Learned estimates of DFT results for materials that may not exist

Calculations on Hf₂TaIn₂Fe₇ (Pm, no. 6) with ML-r2SCAN meta-GGA yield a R(450 nm) of 51.5 %.